Estimates, from a fitted model

# ML-estimated compression modulus [GPa]; ML-estimated Hill shear modulus [gigapascals]
Eu3YAg3 = 32.5, 13.6
STiO4 = 34.5, 29.5
Ni2Mo3C0.8N0.2 = 323, 130
CeMnPS = 67, 34.2
Ni0.93S0.8Se0.2 = 109, 47.5
Co1.02Ta3S5.1O0.9 (P6322, No. 182) = 107, 62
NaYMn2O6 = 181, 97
Sc6Al2WO15 = 176, 78